Machine-learning estimates for possibly hypothetical materials (not simulated directly):

With ML-r2SCAN+rVV10, we obtain for Ge1 H4 Li1 N3 [R-3m] an effective mass (holes) of 2.29 m₀. With ML-r2SCAN meta-GGA, we obtain for Ca2 In2 S5 [P-3m1] an effective mass (holes) of 1.74 m₀. Calculations on C13H13F3O2 [P-1] with ML-r2SCAN+rVV10 yield an effective mass (holes) of 11.7 m₀. Calculations on Be2 Mg7 Se8 Te1 [P63] with ML-HSE06 with spin-orbit coupling where it matters, averaged at 300 K, over all directions yield a HSE06 mean hole effective mass m_h* of 1.26 m₀. Calculations on Mg4NiMn3O8 [R-3m] with ML-r2SCAN meta-GGA yield an effective mass (holes) of 3.10 m₀. Calculations on CsKPb2F10 [Imma] with ML-r2SCAN meta-GGA yield an effective mass (holes) of 9.7 m₀. With ML-r2SCAN+rVV10, we obtain for Cd2EuCl7 [P21/c] an effective mass (holes) of 6.2 m₀. Calculations on Ca2Sn [P-62m] with ML-r2SCAN meta-GGA yield an effective mass (holes) of 0.37 m₀. Calculations on Cd1 I4 Li2 [I-4] with ML-r2SCAN+rVV10 yield an effective mass (holes) of 1.77 m₀. Calculations on potassium hexafluoroantimonate(V) [R-3] with ML-r2SCAN meta-GGA yield an effective mass (holes) of 21.9 m₀. Calculations on Cl2 F4 Fe1 Li1 Rh1 [C2221] with ML-r2SCAN+U yield an effective mass (holes) of 15.2 m₀. With an ML model of a calculation of effective masses (r2SCAN on HSE06's structure, without spin-orbit coupling), we obtain for Cd8Te7Se [F-43m] an average hole effective mass of 0.59 m₀. Calculations on Hf1 K2 Rb2 Te4 [C222] with ML-r2SCAN+rVV10 yield an effective mass (holes) of 1.22 m₀. Calculations on Ge1 O4 Rb2 Tl2 [P21/m] with ML-r2SCAN+rVV10 yield an effective mass (holes) of 1.65 m₀. With ML-r2SCAN+rVV10, we obtain for Au2 Rb2 S1 Se1 [Amm2] an effective mass (holes) of 1.01 m₀. With ML-r2SCAN+rVV10, we obtain for Cl6 In1 Np1 Rb1 [P-42m] an effective mass (holes) of 2.15 m₀.